Estimates from a network trained on simulations for real and hypothetical materials (not simulated directly).

[ML-DFT (r2SCAN)] BAs(001) contacted by LaIr5: interface energy = -0.17 J/m²
[ML-r²SCAN+rVV10] Cr(100)/monolayer Sb2Te3: unrelaxed work of separation = 4.48 J/m²
[ML-r²SCAN+rVV10] KInSe2 in R-3m: bulk modulus = 42.8 GPa
[ML-r²SCAN+rVV10] bilayer As2S3 (remark: this method failed a lab check): work of separation = 0.261 J/m²
[ML-DFT (r2SCAN)] Ca4CuHf3O12 in P-1: shear modulus = 84 GPa
[ML-DFT (r2SCAN)] Hf8Ni4N in Imma, neutral vacancy on the nitrogen sublattice, N-rich: formation energy = 4.03 eV
[ML-DFT (r2SCAN)] AlGaN2(0001) contacted by La4Rh3: interface energy = 0.74 J/m²
[ML-r²SCAN+rVV10 with HSE06 band edges] AgTlP2Se6 in P-31c, copper interstitial, at the defect's most favorable μ limit (remark: further charges may be stable): formation energy with Fermi level in mid gap = 0.71 eV
[an ML model of the study of a defect (r²SCAN, against HSE06's band edges)] HgS5 in P-4b2, Sm on Hg's site (remark: further charges may be stable): defect's formation energy in mid-gap, under the growth that favours it = 1.36 eV
[ML-r²SCAN with HSE06 band edges] ZnAlAsS in R3m, magnesium substituting for aluminum (remark: further charges may be stable): transition level above valence band (0/-1) = 0.17 eV
[ML-HSE06 + spin-orbit coupling] In0.375Ga0.625As/Zn0.875Mg0.125S0.6875Te0.3125 on InP(001) (remark: this method failed a lab check): hole barrier from the first layer into the second = 0.51 eV
[ML-DFT (r2SCAN)] ordered CdSe0.5S0.5 in P-4m2: electronic permittivity = 6.03
[ML-r²SCAN+rVV10 with HSE06 band edges] Hf(0001)–LaGaO3(010) (orthorhombic perovskite type) interface: electron barrier = 1.80 eV
[ML-DFT (r2SCAN)] Li3Cu2Al5S10(201) surface in P2_1: surface energy = 0.60 J/m²
[ML-r²SCAN with HSE06's shift] germanium-arsenic-tellurium-selenium glass (26 at.% Ge, 10 at.% As, 43 at.% Te and 21 at.% Se) (remark: a learned potential made the glass; this method failed a lab check): predicted Tauc gap = 0.79 eV
[ML-DFT (r2SCAN)] Ir in Fm-3m, dilute Ti solute: heat of solution from its element = -2.86 eV
[ML-r²SCAN+U] monoclinic double perovskite strontium cobalt tungstate: hole mass = 5.2 m_e
[ML-DFT (r2SCAN)] ordered Sc3NSe1.5S0.5 in C2/m: plasma frequency = 2.73 eV
[an ML model of the study of adsorption in HSE06+D4 (starting from r²SCAN's structures)] LaMnN2(001) surface in P1: adsorption energy of H by HSE06+D4 = -0.92 eV
[ML-DFT (r2SCAN)] Mn4SiC2As in P-6m2: formation energy = -0.09 eV per atom
[ML-DFT (r2SCAN)] Si(110) contacted by Mo3Ga, with Sb segregation: interface energy = 1.14 J/m²
[ML-r²SCAN+U and HSE06] Lu2VO5 in Pnma: static dielectric constant = 13.8
[ML-r²SCAN+rVV10 with HSE06 band edges] Xe(111)/Rb2S(110): valence offset (film less substrate) = -3.98 eV
[ML-DFT (r2SCAN)] ErNi5H6 in P3m1 (remark: without LO-TO splitting): highest zone-center phonon frequency = 1492 cm⁻¹
[ML-r²SCAN+rVV10] Ba3V2O8(0001) on a Ba2TiSi2O8(100) substrate (remark: this method failed a lab check): work of separation = 0.85 J/m²
[ML-HSE06 + spin-orbit coupling] Cd0.5625Mg0.4375S0.5Se0.5/In0.375Al0.625As0.6875Sb0.3125 heterojunction (substrate: In0.5625Ga0.4375As(001)) (remark: this method failed a lab check): hole barrier from the first layer into the second = -1.63 eV
[ML-hybrid DFT (HSE06)] KMg4Al3Zn2Cu2Se12 in I-42m: predicted band gap = 2.47 eV
[ML-DFT (r2SCAN)] CuTiS2 in Immm, (010) surface: work function = 4.74 eV
[ML-DFT (r2SCAN)] TaCo6Sr(110) surface in Fm-3m: work function = 3.17 eV
[ML-DD-RSH-CAM] La2MgZrO6 in P2_1, hydrogen interstitial (remark: further charges may be stable): transition level above valence band (0/-1) = 4.97 eV
[ML-DFT (r2SCAN)] Cr2SnB in Imm2: formation energy = 0.01 eV per atom
[ML-r²SCAN with HSE06's shift] Zr-Y-O glass (cation ratio Zr:Y = 72:28) (remark: a learned potential made the glass; this method failed a lab check): predicted Tauc gap = 5.16 eV